Estimates, from a fitted model

For each compound: ML-estimated static dielectric constant; ML-estimated band gap energy [eV]; ML-estimated shear modulus G [GPa]; ML-estimated heat conductivity [W/(m K)]; ML-estimated atomic volume Ω [Å^3]
gadolinium titanium niobate (GdTiNbO₆) is 31.4 3.77 67 2.37 12.24
bismuth yttrium vanadium oxide Bi₀.₀₇Y₀.₉₃VO₄ is 11.9 3.50 50 7.4 13.44
rubidium tantalum oxide RbTa₃O₈ is 37.0 4.01 56 2.54 14.62
Sr₀.₇₅Ba₁.₂₅InNbLa₀.₀₃₆O₆.₀₅₄ (space group Fm-3m, cubic) is 30.8 3.63 77 2.26 14.05
Dy₃Ti₆Nb₃C₂N₁₉ is 45.1 1.62 74 3.15 11.63
Ba3As3BrO10 (space group P212121) is 9.3 4.67 27 1.59 17.35
Ca₂Mg(ZrO₃)₃ is 26.6 5.47 90 3.00 12.21
neodymium tantalum calcium oxide NdTaCa₂O₆ is 26.8 4.50 73 2.09 13.58